Rough figures, taken from calculations and perturbed at random

monoclinic HfO2, S on O's site next to interstitial F | approximate HSE06 (remark: S_O–F_i(+6) can rearrange into a lower defect; S_O–F_i(+6) may not be converged; S_O–F_i can rearrange into a lower defect; S_O(+8) may not be converged; F_i(+1) can rearrange into a lower defect; F_i can rearrange into a lower defect) | binding energy for E_F pinned at the host's own trapped hole's level: 0.85 eV